Every entry in this file is a machine-learned estimate of what the listed functional would return, not a calculated or measured result. Some random noise has been added.

Note that the estimated hybrid DFT (HSE06) binding energy E_b (neutral pair from neutral constituents, > 0 is attractive) for a defect pair of Si-site Ni and interstitial H in zinc blende Si₀.₅Ge₀.₅ (an ordered alloy) is about 2.1 eV.
The short answer is that the estimated hybrid DFT (HSE06) binding energy Eb (neutral defects, energy cost of separating the pair) for a Na substitutional next to a Ni substitutional in diamond cubic silicon is about 1.4 eV.
The estimated hybrid DFT (HSE06) prediction for the complex binding energy (positive = bound) for neutral pair from neutral constituents of Cu on Si's site next to S on Si's site in diamond cubic Si (Fd-3m) is 2.6 eV.
The estimated hybrid DFT (HSE06) number for the trapping energy (energy released when the neutral cluster binds one more neutral interstitial) of the defect in diamond-cubic Ge (Fd-3m) made by adding manganese at an interstitial site to the Zn4V complex is about 1.92 eV.
This section concerns interstitial Ta complexed with interstitial S in silicon (Si), whose binding energy (positive if they attract) (between neutral defects) in estimated hybrid DFT (HSE06) is about 0.8 eV.
Using estimated hybrid DFT (HSE06), we find that the binding energy (positive if they attract) (between neutral defects) for a W dopant on a Ge site paired with a W dopant on a Ge site in zinc-blende Si0.5Ge0.5 (chemically ordered alloy) is about 1.0 eV.
